Predictions of a model fitted to DFT

## CoPSe2S2 [C2], (10-1) surface, from the bulk band edges
ML-HSE06 results
ionization energy: 6.36 eV